Surrogate-model predictions

monoclinic ZrO2, Be_Zr-Cu_Zr pair | estimated HSE06 | neutral binding energy 1.44 eV
polar orthorhombic HfO2 [Pca21], Si in place of one Hf atom beside P on the O site | ML-HSE06 | defect-pair binding energy for P_O(+3) + Si_Hf(0) → P_O–Si_Hf(+3) 2.87 eV
4H-SiC, silicon vacancy next to a lithium atom at an interstitial site | ML-predicted HSE06 | fixed-charge binding energy for v_Si(0) + Li_i(+1) → v_Si–Li_i(+1) 1.35 eV
beta-Ga2O3 [C2/m], interstitial O next to interstitial vanadium (V, which isn't a vacancy) | surrogate HSE06 hybrid DFT | complex binding energy (positive if bound) for (Oᵢ-vanadiumᵢ)′ from Oᵢ′′ + vanadiumᵢ• 1.67 eV